Machine-learning estimates (not calculations):

We ran ML-DFT (r2SCAN) on C2O4SiSr3 (Pnma, No. 62) and found that its shear elastic modulus is 36.6 GPa.